Machine-learned estimates follow: all values approximate what the named method would give, and none is a calculation or measurement. Some random noise has been added.

The predicted segregation energy (negative when the best interface site is more stable than a site inside the semiconductor) for the Lu₀.₈Ti₀.₂O₁.₆/Si(100) interface with an extra palladium atom between lattice sites (remark: an idealized interface; a learned potential made the glass), using ML-r²SCAN, is about -0.3 eV.
ML-r²SCAN | W on Ge(110) with silicon substituting for Ge at the interface (remark: an idealized interface) | interfacial dopant segregation energy | 0.0 eV
For an interstitial H atom paired with a Sb substitutional on Ge (H_i–Sb_Ge) in zinc-blende Si0.5Ge0.5 (F-43m, ordered mixed crystal), the ML-HSE06 binding energy (positive if they attract) (between neutral defects) is about 0.62 eV.
Based on ML-r²SCAN, the relaxed work of separation for a layer of Co(0001) on a substrate of MgGa₂O₄(001) (spinel structure) with 1.1e15 atoms/cm² of titanium sandwiched between them (remark: not checked against measurements) is estimated at 2.60 J m⁻².
ML-r²SCAN | the nickel interstitial at the boundary between Si(110) and a film of EuSi₂ (ThSi2 type) (remark: an idealized interface) | bulk-to-interface transfer energy (dopant energy at the best interface site minus that in the semiconductor) | -1.8 eV
For a system consisting of the Al_i defect held at the In4V complex in Si (remark: all defects neutral), the ML-HSE06 incremental interstitial binding energy is about 1.8 eV.
